According to ML-r²SCAN, Ru2AlSn (space group Fm-3m) has a B0 of 216 GPa.
According to ML-r²SCAN+rVV10, BaGe2As2 (space group #105) has a formation energy per atom of -0.62 eV per atom.
According to ML-HSE06 with spin-orbit coupling where it matters, over all directions, Nb3Al3Sb2Te2O18 (space group #2) has an average electron effective mass of 2.11 m0.
According to ML-HSE06+SOC, ZnSe/Si0.59375Ge0.40625 on AlAs0.125P0.875(110) (remark: this method failed a lab check) has an Ev(ZnSe) - Ev(Si0.59375Ge0.40625) of -1.03 eV.
At the ML-r²SCAN level, palladium platinum phosphide (Pd4Pt3P2) (space group #2) shows a plasma frequency ωp of 3.71 eV.
At the ML model of a learned potential level, amorphous As30Si10Ge50Te10 shows a mass per unit volume of 4.79 g/cc.
At the ML-r²SCAN level, YRh2Ni intermetallic (space group #225) shows a formation energy per atom of -0.31 eV per atom.
At the ML-r²SCAN level, ordered Zn0.75Hg0.25(111) (space group #221) shows a γ_surf of 0.38 J/m².
At the ML-r²SCAN level, a neutral Sb vacancy (V_{Sb}) in Ta3SbSe3 (space group #194) (Sb-rich limit) shows an energy of formation of 2.60 eV.
According to ML-r²SCAN, a (211) slab of Zr2Ni intermetallic (space group #140) has a vacuum work function of 3.88 eV.
At the ML-r²SCAN level, Y3Cu4Ga2B2 (space group Immm) shows a plasma frequency ωp of 3.77 eV.
At the ML-r²SCAN+rVV10 level, a-Sn0.54Te0.33La0.13Ox (remark: a learned potential made the glass) shows a Young's modulus of 81 GPa.
At the ML-r²SCAN, quasi-harmonic to first order level, Al3Mg intermetallic (space group #59) shows a r2SCAN-calculated average linear thermal expansivity at room temperature of 18.2 ppm/°C.
At the ML-r²SCAN level, a (001) slab of sodium molybdenum nitride (Na2Mo7N12) (space group #8) shows a vacuum work function of 3.05 eV.
According to ML-r²SCAN, terbium gold antimonide (Tb3Au3Sb4) (space group #220) has an average electron effective mass of 0.269 m0.
According to ML-PBEsol+SOC, hafnium zirconium tin carbide (Hf2Zr2SnC3) (space group #194) has a room-temperature resistivity of 17.2 uOhm cm.
At the ML-r²SCAN+rVV10 with HSE06 band edges level, β-SiB3(110) grown on TiO2(110) (P42/mnm), coincidence cell 3 shows an Ev(SiB3) - Ev(TiO2) of 2.11 eV.
According to ML-r²SCAN with HSE06 band edges, the YGa2–AlN(0001) interface (remark: this method failed a lab check) has a Schottky barrier height for electrons of 2.40 eV.
At the ML model of a dielectric-dependent hybrid+SOC level, β-Al0.75Ga1.25O3/β-In0.25Ga1.75O3 on β-AlGaO3(001) (remark: this method failed a lab check) shows an Ec(β-In0.25Ga1.75O3) - Ec(β-Al0.75Ga1.25O3) of -0.93 eV.
At the ML-r²SCAN level, the (111) surface of Ba2TlGaO2 (space group P4/nmm) shows a γ_surf of 0.44 J/m².
According to ML-r²SCAN+rVV10, magnesium tantalum sulfide (MgTa2S4) (space group #44) has an average electron effective mass of 0.51 m0.
According to ML-r²SCAN+rVV10 with HSE06 band edges, Fm-3m KH(100) on I-4 ZnGa2Se4(100) has an Ev(KH) - Ev(ZnGa2Se4) of 1.77 eV.
According to ML-r²SCAN, Tl2(NO2)Cl (space group #61) has an optical dielectric constant calculated with r2SCAN of 4.14.
At the ML-r²SCAN+rVV10 level, Rb8H48I7BrN16 (space group #15) shows an effective mass of holes of 8.9 m0.
At the ML-r²SCAN level, a-HfZrBOx (Hf:Zr:B = 77:19:4) (remark: a learned potential made the glass) shows a low-frequency dielectric constant of 19.7.
According to ML-HSE06, amorphous silicon yttrium titanium oxynitride (Si0.8Y0.15Ti0.05O1.473N0.302) (remark: a learned potential made the glass) has a predicted band gap (tail states included) of 3.94 eV.
At the ML-r²SCAN+rVV10 level, a Cu(001) coating on rhombohedral trifluoride-structured AlF3(01−12) (remark: this method failed a lab check) shows a W_sep of 0.43 J/m².
According to ML-r²SCAN+rVV10 with HSE06 band edges, the CoSi2(111)–ML PtSe2 interface (remark: this method failed a lab check) has a Schottky barrier height for electrons of 0.89 eV.
At the ML-r²SCAN+rVV10 with HSE06 band edges level, enargite Cu3AsS4(010) grown on β-PbF2(111) shows an Ev(Cu3AsS4) - Ev(PbF2) of 2.49 eV.
At the ML-r²SCAN level, a-Si0.54Al0.36Ta0.1Ox (remark: a learned potential made the glass) shows a low-frequency dielectric constant of 5.65.
At the ML-r²SCAN+rVV10 with HSE06 band edges level, a Ta(110) coating on rock salt-structured ScN(001) shows a Schottky barrier height for electrons of -0.46 eV.
At the ML-r²SCAN level, the HfO2–Hf3Zn interface (remark: a learned potential made the glass) shows an unrelaxed work of separation of 3.50 J/m².